Estimates, from a fitted model

Columns: ML-estimated transverse sound velocity [km/s]; ML-estimated formation enthalpy [eV/atom]; ML-estimated melting temperature T_m [K]; ML-estimated thermal conductivity [W m⁻¹ K⁻¹]; ML-estimated hardness [GPa]
TbHfAgP3 2.68 -1.0 1733 5.2 5.4
PdCr2 (Fd-3m, No. 227) 2.82 0.00 1686 17.9 5.3
Ba0.42Ni4Sb9Sn3 2.39 -0.26 1044 14.6 4.69
Rb2ZrI6 (Fm-3m, No. 225) 1.17 -1.4 956 0.499 0.68
Ti5SiP2 4.53 -1.1 2246 8.5 12.6
CaFe2As1.96P0.04 2.17 -0.59 1438 2.98 3.53
Sr3Al2Ge3O12 4.00 -2.9 1891 4.13 11.9
PrMg3As3 2.94 -1.0 1614 3.06 3.99
Fe0.8015Ga0.1414O 3.22 -1.6 1667 3.63 6.3
EuSeO4 2.40 -2.1 1225 3.36 4.05
SrCo2S4 2.62 -1.0 1292 2.68 3.41
NaMgO (P4/nmm, No. 129) 3.70 -1.8 1286 26.1 2.91
SrCo2As1.97N0.03 2.46 -0.63 1409 12.5 4.81
Mg2.98Y0.02Sb2 1.97 -0.49 1264 1.60 0.61
Be12Eu2As7 3.24 -0.45 1742 6.4 7.1
TiIrP 3.15 -1.1 2100 8.1 9.0
FeC2 4.91 0.31 1649 47.7 18.1
Ti2OsS 3.03 -0.9 2046 11.9 7.6
Sr0.98Eu0.02AgSb 2.20 -0.76 1326 1.74 2.23
PH3 1.89 0.02 205 5.7 1.18
SnCl4 1.37 -1.1 290 1.25 0.56
HoCrTe3 1.90 -1.0 1472 1.13 2.27
NiGe2Se3 1.99 -0.37 903 4.47 2.60
Ba0.92Pd4Sb5.1Sn6.9 (Im-3, No. 204) 2.05 -0.45 986 10.3 4.02